About these data: all values are estimated by a machine-learned model of the named method and are neither calculated nor measured. Some random noise has been added.

In the case of one Cd atom in place of a host Ge atom immediately neighbouring Cu at an interstitial site in SiGe, ordered as zinc blende (the real alloy is random), the pairing energy (isolated neutral defects minus neutral pair, positive if bound) from surrogate HSE06 is 1.65 eV.
Question: For Ag at a site normally held by Ge and the W-on-Ge substitution in adjacent positions in the SiGe lattice, what is the pair binding strength (energy by which the neutral pair lies below its separate neutral constituents) in surrogate HSE06? Answer: 0.6 eV.
Evaluating the defect-pair binding energy (all species neutral, positive for attraction) for an extra Nb atom between lattice sites in the first coordination shell of Li substituting for Si in SiGe with surrogate HSE06 gives about 2.3 eV.
As for a complex of Ru on the Si sublattice and an interstitial O atom at nearest-neighbour separation in silicon (remark: all defects neutral), the defect-pair binding energy with surrogate HSE06 comes out at 0.3 eV.
The surrogate HSE06 number for the overall binding energy of a complex of one vacancy and two Zn and one Mg on adjoining lattice sites in Ge (remark: all defects neutral) is 3.4 eV.
When Ti at a site normally held by Ge next to the Mo_i defect in Ge (Fd-3m) is treated with surrogate HSE06, the neutral-pair binding energy is about 1.76 eV.
